amorphous Si70La18Co12 oxide by an ML model of a learned potential -> density 3.1 g/cm³
amorphous Sb19Si11As36S34 by an ML model of a learned potential -> density 3.8 g/cm³
a-Ge21Si22Sb46Se11 (at.%) by an ML model of a learned potential -> density 5.0 g/cm³
amorphous Sc64Sb36 oxynitride with 24% N by an ML model of a learned potential -> density 4.5 g/cm³
a-Ga25Al8Sb26Se41 (at.%) by an ML model of a learned potential -> density 5.0 g/cm³
a-(TiO2)0.604(Ta2O5)0.215(Sc2O3)0.128(SiO2)0.054 by an ML model of a learned potential -> density 5.2 g/cm³
a-(SiO2)0.642(TiO2)0.305(Sc2O3)0.053 by an ML model of a learned potential -> density 2.7 g/cm³
amorphous Al80Mg20 oxide by an ML model of a learned potential -> density 2.9 g/cm³
a-In25Te18Se57 (at.%) by an ML model of a learned potential -> density 5.2 g/cm³
amorphous As31Ge17S52 by an ML model of a learned potential -> density 3.1 g/cm³
a-Ta0.44La0.44Sr0.12O1.46N0.28 by an ML model of a learned potential -> density 6.1 g/cm³
amorphous Si59Sc25Al12Sr4 oxide by an ML model of a learned potential -> density 2.7 g/cm³
a-Ga6Si34Te60 (at.%) by an ML model of a learned potential -> density 4.2 g/cm³
amorphous Ge27As29Se20S24 by an ML model of a learned potential -> density 3.9 g/cm³
a-(SiO2)0.71(Y2O3)0.265(La2O3)0.026 by an ML model of a learned potential -> density 3.7 g/cm³
a-Mg3As13Se84 (at.%) by an ML model of a learned potential -> density 4.1 g/cm³
a-Si35Sb24Te10S31 (at.%) by an ML model of a learned potential -> density 3.5 g/cm³
a-Ge12Si40Te45S3 (at.%) by an ML model of a learned potential -> density 4.2 g/cm³
amorphous Si94Ti6 oxynitride with 5% N by an ML model of a learned potential -> density 2.2 g/cm³
amorphous Sb oxynitride with 32% N by an ML model of a learned potential -> density 5.1 g/cm³
a-(TeO2)0.824(Ta2O5)0.159(Y2O3)0.018 by an ML model of a learned potential -> density 5.2 g/cm³
a-Al10Sb5Te12S73 (at.%) by an ML model of a learned potential -> density 3.0 g/cm³
a-As16P10Se74 (at.%) by an ML model of a learned potential -> density 4.1 g/cm³
a-(ZnO)0.596(Y2O3)0.17(SiO2)0.234 by an ML model of a learned potential -> density 4.2 g/cm³
a-(Al2O3)0.462(Y2O3)0.218(SiO2)0.319 by an ML model of a learned potential -> density 3.5 g/cm³
a-(Al2O3)0.357(SiO2)0.571(Ta2O5)0.071 by an ML model of a learned potential -> density 3.1 g/cm³
a-Si0.67Ta0.29Sc0.04O1.29N0.55 by an ML model of a learned potential -> density 4.2 g/cm³
amorphous Si56Ti34Y10 oxide by an ML model of a learned potential -> density 3.0 g/cm³
amorphous Si70Ta30 oxide by an ML model of a learned potential -> density 3.6 g/cm³
a-(GeO2)0.92(SrO)0.08 by an ML model of a learned potential -> density 3.4 g/cm³
a-Si0.77Al0.23O1.64N0.16 by an ML model of a learned potential -> density 2.4 g/cm³
amorphous Ge15Sb7Se78 by an ML model of a learned potential -> density 4.2 g/cm³